These calculated values have been blurred a little, so none is exact.

According to approximate hybrid DFT (HSE06), the valence band offset ΔEv (positive if lower in In0.5Ga0.5P) for the interface of In0.5Al0.5P on In0.5Ga0.5P(001) equals about 0.00 eV.
Estimated hole Schottky barrier for the cubic BaMoO3(111)/anosovite-type Ta3N5(110) interface (remark: this method failed a lab check: a barrier's change between two metals on one substrate) (approximate r2SCAN+rVV10 with HSE06 band edges): 1.85 eV.
The approximate r2SCAN with HSE06 band edges data give the hole Schottky barrier for the In3Ni/a-Al2O3 interface (remark: a learned potential made the glass; doubtful) as 4.23 eV.
What does approximate r2SCAN with HSE06 band edges give for the electron Schottky barrier of a film of VH2 on diamond(111) (remark: this method failed its lab check)? about 5.14 eV.
As for As for Si in plane 2 (site 1, with 4 Si as neighbours) at a contact of amorphous Ti0.50Si0.50 on Si, sample 15, the segregation energy with respect to a bulk site with approximate r2SCAN (VASP, relaxed) comes out at -0.28 eV.
We consider the Ru–vacancy pair moving on the W sublattice in wolfram, for which the approximate DFT (r2SCAN) activation energy for diffusion (Ea) is 4.91 eV.
What does approximate hybrid DFT (HSE06) give for the association energy (N_O^+ + S_O^2+ -> (N_O-S_O)^3+, positive if bound) of a defect pair of S replacing O and N replacing O in monoclinic hafnium dioxide (P2_1/c, monoclinic) (remark: the host may rearrange around N_O–S_O(+3); a level of N_O–S_O may be missing)? about 2.3 eV.
The entry for the orthorhombic Ag2SO4(001)/trigonal SrMg2As2(0001) interface records the approximate r2SCAN+rVV10 with HSE06 band edges conduction band offset ΔEc (positive if lower in the substrate) as -0.3 eV.
The approximate hybrid DFT (HSE06) functional places the (7+/5+) transition level above the valence band for a defect pair of H at an interstitial site and C replacing O in ordered Hf0.5Zr0.5O2 (Pc, monoclinic, compositionally ordered alloy) (remark: the host may rearrange around C_O–H_i(+7); C_O–H_i(+7) may not be converged) at 2.2 eV.
Result for a defect pair of P replacing Te and As replacing Te in cadmium(II) telluride, approximate hybrid DFT (HSE06) level, metastable (-/2-) double acceptor level above the valence band: about 0.2 eV.
For the (2+/0) transition level above the valence band for a defect pair of In replacing Cd and In replacing Cd in cadmium(II) telluride, the approximate DFT (r2SCAN) value is about 1.36 eV.
Within the approximate hybrid DFT (HSE06) approximation, the energy of segregation to the interface from within In0.5Ga0.5As for the Sn-on-Ga or Sn-on-In substitutional defect at the interface of In0.5Ga0.5As on (001) InP (1.43×10¹⁴ cm⁻²) takes the value about 0.02 eV.
Question: For a defect pair of the O vacancy and F replacing O in monoclinic hafnium dioxide, what is the (2+/+) double donor level above the valence band in approximate hybrid DFT (HSE06)? Answer: 3.6 eV.
The short answer is that the approximate DFT (r2SCAN) shift of the VBO and CBO (In0.25Ga0.75As − GaAs) for In0.25Ga0.75As on (001) GaAs with Sb substitution for As at the interface (1.56×10¹⁴ cm⁻²) is about 0.0 eV.
For the association energy (Fermi level at the conduction band minimum, positive if bound) of a defect pair of Y replacing Zr and Y replacing Zr in ordered Hf0.5Zr0.5O2 (Pc, monoclinic, compositionally ordered alloy), approximate hybrid DFT (HSE06) yields about -0.5 eV.
For reference, the approximate hybrid DFT (HSE06) association energy (Zn_In^0 + F_i^0 -> (Zn_In-F_i)^0, positive if bound) for Zn on In's site next to interstitial F in bixbyite In2O3 (Ia-3) (remark: Zn_In–F_i(0) can rearrange into a lower defect; the host may rearrange around Zn_In–F_i(0); Zn_In–F_i can rearrange into a lower defect; F_i can rearrange into a lower defect) is about 0.63 eV.
